* amorphous Si81Sr13B4Al2 oxide: ML-r²SCAN+rVV10 (remark: a learned potential made the glass) formation energy -3.01 eV per atom